All results below come from a machine-learned surrogate that estimates what the named method would give; none is a calculation or measurement. Some random noise has been added.

For the vacancy-centred P4V cluster in Si (Fd-3m) after capturing an extra Ag atom between lattice sites (remark: all defects neutral), the stepwise interstitial binding energy expected from estimated HSE06 is 3.61 eV.
The cluster binding energy (isolated neutral vacancy and dopants minus the neutral cluster) for a vacant site bordered by one Sb and two Te in substitutional positions in silicon, according to estimated HSE06, is about 7.3 eV.
Modelling the 1NN complex of Au at a site normally held by Ge with one Au atom in place of a host Ge atom in SiGe (remark: all defects neutral) with estimated HSE06, one finds that the defect-defect binding energy is about 0.5 eV.
Property: neutral-pair binding energy (positive when the pair is more stable than its separate neutral parts); system: Na at a site normally held by Si with a single Cr atom replacing Si as its nearest neighbour in Si (Fd-3m); estimated HSE06 value: about 1.5 eV.
For the binding energy (neutral pair relative to its separate neutral parts, positive if bound) of a single Pt atom replacing Ge as a nearest neighbour of interstitial Ni in SiGe, estimated HSE06 yields about 1.4 eV.
Entry for the 1NN complex of one Be atom in place of a host Si atom with Cu on the Si sublattice in SiGe, ordered as zinc blende (the real alloy is random): estimated HSE06 pair stabilization energy (energy saved by combining two neutral defects into a neutral complex) = 0.4 eV.
Modelling H at an interstitial site with one Ta atom in an interstitial position as its nearest neighbour in silicon with estimated HSE06, one finds that the pair binding energy (neutral charge states, negative if unbound) is 1.7 eV.
The estimated HSE06 functional places the total binding energy (fully separated minus clustered, neutral charge states throughout) for the AlTe3V cluster in Ge at 7.3 eV.
Note on a monovacancy with two Ge and two B substituted in its first shell in Si (Fd-3m): total complex binding energy (summed formation energies of the neutral constituents minus that of the neutral cluster) with estimated HSE06 is 1.9 eV.
Q: What is the estimated HSE06 binding energy of the added interstitial for the defect in Si (Fd-3m) made by adding the Nb interstitial to a vacancy with four As on neighbouring lattice sites (remark: all defects neutral)? A: 1.09 eV.
According to estimated HSE06, the interstitial detachment energy (cost of moving the added interstitial far from the cluster, all species neutral) for an extra Ag atom between lattice sites trapped by the vacancy-centred Te4V cluster in germanium equals 1.2 eV.
Next is interstitial Pd next to one Zn atom in place of a host Si atom in Si (remark: all defects neutral), where estimated HSE06 puts the defect-defect binding energy at 1.93 eV.
Within the estimated HSE06 approximation, the neutral-pair binding energy (positive when the pair is more stable than its separate neutral parts) for a defect pair in SiGe, ordered as zinc blende (the real alloy is random) with the H interstitial next to the Cr interstitial takes the value 1.41 eV.
